compound, functional, remark, modulus of elasticity [GPa]
As3Hf80Se17 glass, ML-r2SCAN+rVV10, a learned potential made the glass, 99
ZrO1.333N0.444 glass, ML-r2SCAN+rVV10, a learned potential made the glass, 148
N66Si34 glass (2.884 g/cc), ML-r2SCAN+rVV10, a learned potential made the glass, 255
B0.63Si0.37O0.842N0.562 glass, ML-r2SCAN+rVV10, a learned potential made the glass, 79
H54B14N25C7 glass (1.897 g/cc), ML-r2SCAN+rVV10, a learned potential made the glass, 102
Hf0.69Al0.31O1.459N0.257 glass, ML-r2SCAN+rVV10, a learned potential made the glass, 160
amorphous Zr39Ga15Te28Se18, ML-r2SCAN+rVV10, a learned potential made the glass, 56
59.6BaO–28.1TiO2–12.4Al2O3 glass (mol%), ML-r2SCAN+rVV10, a learned potential made the glass, 55
67SiO2–19TeO2–14GeO2 glass (mol%), ML-r2SCAN+rVV10, a learned potential made the glass, 57
58B2O3–34Bi2O3–8Al2O3 glass (mol%), ML-r2SCAN+rVV10, a learned potential made the glass, 49
amorphous Hf76Mg24 oxide, ML-r2SCAN+rVV10, a learned potential made the glass, 147
Ag20Al48Se32 glass, ML-r2SCAN+rVV10, a learned potential made the glass, 61
glassy Ni74Nb26 (2.610 g/cc), ML-r2SCAN+rVV10, a learned potential made the glass, 181
glassy Fe55B28Al17, ML-DFT-r2SCAN, a learned potential made the glass; the modulus is about 15% above a fully relaxed glass's, 186
60ZnO–24HfO2–16SiO2 glass (mol%), ML-r2SCAN+rVV10, a learned potential made the glass, 100
amorphous Ni33Si32Mo27Al8 oxide, ML-r2SCAN+rVV10, a learned potential made the glass, 62